| Compound | Space group | System | Theory | Diffusion energy barrier [eV] |
|---|---|---|---|---|
| B₄Pb₃ | Immm | vacancy-mediated B self-diffusion, path: the easiest | ML-r²SCAN on a learned potential's paths | 1.2 |
| AlSb | - | vacancy-mediated Sb self-diffusion, ion charge: -3, path: the easiest | ML-r²SCAN on a learned potential's paths | 2.0 |
| GeIrLaN | P4/nmm | vacancy-mediated N self-diffusion, path: the easiest | ML-r²SCAN on a learned potential's paths | 2.4 |
| BiCa₂O₆P | P1 | vacancy-mediated Ca self-diffusion, ion charge: 2, path: the easiest | ML-HSE06 on a learned potential's paths | 1.3 |
| Al₂Li | Pnnm | Al interstitial migration, path: the easiest | ML-r²SCAN on a learned potential's paths | 0.2 |
| GeMg₂ | Fm3̄m | Ge interstitial migration, path: the easiest | ML-r²SCAN on a learned potential's paths | 1.3 |
| Nb₃O₉Tl | P2₁/m | Tl interstitial migration, ion charge: 3, path: the easiest | ML-r²SCAN on a learned potential's paths | 1.1 |
| CrKNaO₄ | P3m1 | vacancy-mediated K self-diffusion, ion charge: 2, path: the easiest | ML-r²SCAN on a learned potential's paths | 0.8 |
| Bi6PS6O5 | C2/m | Bi migration by the vacancy mechanism, charge: 3, path: the easiest | ML-r²SCAN on a learned potential's paths | 1.4 |
| CInTiZr | P6₃/mmc | vacancy-mediated In self-diffusion, path: the easiest | ML-r²SCAN on a learned potential's paths | 0.8 |
| BrN₃Sc₄ | P6₃/mmc | vacancy-mediated N self-diffusion, path: the easiest | ML-r²SCAN on a learned potential's paths | 3.0 |
| CdSn3S4 | Pnma | Sn migration by the interstitial mechanism, charge: 2, path: the easiest | ML-HSE06 on a learned potential's paths | 0.4 |
| O₃SnSr | Pm3̄m | vacancy-mediated Sr self-diffusion, ion charge: 2, path: the easiest | ML-HSE06 on a learned potential's paths | 3.5 |
| Al₇Mg₆Pt₁₆ | I4̄3d | vacancy-mediated Mg self-diffusion, path: the easiest | ML-r²SCAN on a learned potential's paths | 1.6 |
| Te₃Y | Cmcm | Y interstitial migration, path: the easiest | ML-r²SCAN+rVV10 on a learned potential's paths | 0.7 |
| La4N2S | C2/m | N migration by the vacancy mechanism, path: the easiest | ML-r²SCAN on a learned potential's paths | 1.9 |
| AlO₃Y | Ibca | vacancy-mediated O self-diffusion, ion charge: -2, path: the easiest | ML-r²SCAN on a learned potential's paths | 0.7 |
| Li2SiO3 | C2/m | O migration by the vacancy mechanism, charge: -2, path: the easiest | ML-HSE06 on a learned potential's paths | 1.0 |
| Ta₃Zn | Pm3̄n | vacancy-mediated Ta self-diffusion, path: the easiest | ML-r²SCAN on a learned potential's paths | 0.6 |
| KPb2IO6 | P21/c | K migration by the vacancy mechanism, charge: 2, path: the easiest | ML-r²SCAN on a learned potential's paths | 1.0 |
| Po₂Re | P6₃/mmc | Po interstitial migration, path: the easiest | ML-r²SCAN+rVV10 on a learned potential's paths | 0.4 |
| ordered SrHf₁.₂Ti₀.₈O₆ | P1̄ | Sr interstitial migration, ion charge: 2, path: the easiest | ML-r²SCAN on a learned potential's paths | 1.1 |
| ordered Al₀.₅Ga₀.₅P | P4̄m2 | vacancy-mediated Al self-diffusion, ion charge: 3, path: the easiest | ML-HSE06 on a learned potential's paths | 1.9 |
| CuSe₂Si | I4̄2d | Cu interstitial migration, ion charge: 1, path: the easiest | ML-HSE06 on a learned potential's paths | 0.2 |